ordered Mn₃Ga₀.₅Al₀.₅ in P4/mmm | ML-DFT (r2SCAN) | modulus of rigidity (G) 64 GPa
ZrNi₂Si₂ on top of AlGaSb₂ (001) | ML-r²SCAN with HSE06 band edges (remark: this method failed a lab check) | barrier height ΦBn 0.58 eV
melt-quenched amorphous Ge₀.₂₂Sb₀.₃₃Se₀.₄₅ | ML-r²SCAN+rVV10 (remark: a learned potential made the glass) | formation energy -0.09 eV/atom
PbTi0.5Ge0.5O3/AgNbO3 on SrZr0.25Ti0.75O3(001) | an ML model of a dielectric-dependent hybrid+SOC (remark: this method failed a lab check) | ΔEv (first layer relative to the second layer) 0.05 eV
Mn in I4̄3m, Cr as a dilute alloying solute | ML-DFT (r2SCAN) | solution energy referenced to the solute's elemental chemical potential -0.16 eV
Ti₆Ga₂As in P6̄2m, (112̄0) slab | ML-DFT (r2SCAN) | work function Φ 3.89 eV
melt-quenched amorphous W₀.₉Zr₀.₁O₂.₉ | ML-r²SCAN with HSE06's shift (remark: a learned potential made the glass; this method failed a lab check) | estimated optical band gap (Tauc) 3.99 eV
Li₃Mg₂Nb₂O₈F₃ in Cm, (100) slab, from the bulk band edges | ML-DFT (r2SCAN) | ionization potential (IP) 6.67 eV
PbHfₓSn₁₋ₓO₃ (x = 0.75)–CaZrO₃ heterointerface, pseudomorphic on Ba₀.₅Pb₀.₅TiO₃(001) | an ML model of a dielectric-dependent hybrid+SOC (remark: this method failed a lab check) | ΔEv (first layer relative to the second layer) 1.02 eV
PrAgMn₂ in R3̄m, (112̄0) slab | ML-DFT (r2SCAN) | work function Φ 3.49 eV
Fe in Im3̄m, Cr as a dilute alloying solute | ML-DFT (r2SCAN) | solution energy referenced to the solute's elemental chemical potential 0.10 eV
MgNi₂O₃ in R3m | ML-r²SCAN+U and HSE06 | static relative permittivity 10.5
1L MoTe₂ supported on Pd (100) | ML-r²SCAN+rVV10 with HSE06 band edges (remark: this method failed a lab check) | barrier height ΦBn 0.86 eV
Ta₃W₁₂MoO₂₄ in P6₃/mcm | ML-DFT (r2SCAN) | modulus of rigidity (G) 94 GPa
InBiO₃ in R3c | ML-hybrid DFT (HSE06) | estimated band gap Eg 4.27 eV
InₓAl₁₋ₓN (x = 0.3125)–In₀.₂₅Al₀.₆₈₇₅Ga₀.₀₆₂₅N heterointerface, pseudomorphic on GaN(101̄0) | ML-HSE06+SOC (remark: this method failed a lab check) | ΔEc (second layer relative to the first layer) 0.21 eV